Surrogate-model predictions for materials that may not exist:

ML-r2SCAN meta-GGA run on Rh₂GaSe₄ (Fd-3m, cubic) finished: resistivity at 300 K = 189 μΩ cm
ML-DFT (PBEsol) run on In7V4Se14 (P3) finished: resistivity at 300 K = 247 μΩ cm
ML-r2SCAN meta-GGA run on Co₆Nb₄Ta₃ (R-3m, rhombohedral) finished: resistivity at 300 K = 105 μΩ cm
ML-r2SCAN meta-GGA run on CoZrGe₅ (P4/mmm, tetragonal) finished: resistivity at 300 K = 32 μΩ cm
ML-DFT (PBEsol) run on Ti₃PdS₆ (Im-3m, cubic) finished: resistivity at 300 K = 96 μΩ cm
ML-r2SCAN meta-GGA run on Ta4SiTe2 (Cmcm) finished: resistivity at 300 K = 103 μΩ cm
ML-r2SCAN meta-GGA run on Ir₂Sn₆Al₄La₆Ca₅ (P3m1, trigonal) finished: resistivity at 300 K = 147 μΩ cm
ML-r2SCAN meta-GGA run on W₂Mn (Fd-3m, cubic) finished: resistivity at 300 K = 32 μΩ cm
ML-r2SCAN meta-GGA run on AlMnNbLi (F-43m, cubic) finished: resistivity at 300 K = 45 μΩ cm
ML-DFT (PBEsol) run on Fe₃Ga₈Sc₂Si₂ (P-3, trigonal) finished: resistivity at 300 K = 98 μΩ cm
ML-r2SCAN meta-GGA run on Sr3SnGe3 (Cmcm) finished: resistivity at 300 K = 82 μΩ cm
ML-PBEsol + spin-orbit coupling run on PrFe6Ni2SnPt3 (Imm2) finished: resistivity at 300 K = 35 μΩ cm
ML-r2SCAN meta-GGA run on RhAg₂₁Ga₈ZrEr₁₄ (P4mm, tetragonal) finished: resistivity at 300 K = 42 μΩ cm
ML-r2SCAN meta-GGA run on CrB-type manganese monoboride finished: resistivity at 300 K = 18 μΩ cm
ML-r2SCAN meta-GGA run on NiCo₅ (C2/m, monoclinic) finished: resistivity at 300 K = 3.0 μΩ cm
ML-r2SCAN meta-GGA run on Ga₂Ti₂La (P4/nmm, tetragonal) finished: resistivity at 300 K = 107 μΩ cm